ML estimates for known or invented materials (not calculations).

[ML-HSE06] MgTi2O5 (space group Cmcm): reflectance in the transparent region below the gap = 0.12
[ML-r2SCAN] Sr3Ag7Zn2 (space group R-3m): R(650 nm) = 79 %
[ML-r2SCAN] Sc6InGa2 (space group Immm): interband ε_2 at 3 eV = 9
[ML-r2SCAN] Mg14ZrV (space group P6/mmm): best-axis ρλ = 19 ×10⁻¹⁶ Ω m²
[ML-HSE06] BaMn(BO3)2 (space group R-3): reflectance in the transparent region below the gap = 0.11
[ML-r2SCAN] ScInCu2Pd10Pt10 (space group P3): CIELAB lightness = 85
[ML-r2SCAN] CaHfTa2O8 (space group I-4m2): maximum thickness-shear-mode (TSM) coupling coefficient k² = 0 %
[ML-r2SCAN] IrMnZn (space group C2/m), neutral Mn vacancy: vacancy-induced change in total magnetic moment = 3.97 μ_B
[ML-r2SCAN] V2Pt3Ga2 (space group R-3m): Young's modulus E = 150 GPa
[ML-r2SCAN+rVV10 shifted to the HSE06 gap] InSnF3 (space group Cm): absorption coefficient at 589 nm from direct transitions = 0 per μm
[ML-r2SCAN] Ca3ScGaSb4 (space group Cmc21): calculated density = 4.5 g/cm³
[ML-r2SCAN shifted to the HSE06 gap] Na4U3TiN8 (space group R-3m): refractive index at 589 nm = 2.7
[ML-r2SCAN+rVV10 with HSE06 band edges] α-Li3N (10-10) on orthorhombic Ag2BaSnSe4 (010): CBO (Li3N relative to Ag2BaSnSe4) = 1.1 eV
[ML-HSE06] SrHf(PO4)2 (space group C2/c): estimated direct band gap with SOC = 6.9 eV
[ML-r2SCAN] AgAuCr2O4 (space group P-6m2): elastic tensor component C44 = 19 GPa
[ML-r2SCAN] Ta9MnSi2 (space group Pmma): calculated density = 15 g/cm³